compound  space group  functional  remark  result
CuPtP  P63/mmc  ML-r2SCAN meta-GGA  probably metallic, and in good metals electrons carry most of the heat  minimum lattice thermal conductivity 0.712 W m⁻¹ K⁻¹
Zn2BeN2  I4/mmm  ML-r2SCAN meta-GGA  -  net spin moment 0.000 Bohr magnetons per atom
Mn$_{3}$ScGe  P2$_{1}$/m, no. 11  ML-r2SCAN meta-GGA  -  magnetisation μ$_{0M}$ 0.006 T
Pt$_{21}$Pd$_{6}$V$_{3}$Mg$_{10}$  Cmmm, no. 65  ML-r2SCAN meta-GGA  -  fraction of daylight transmitted by a 10-nm-thick film 16.8 %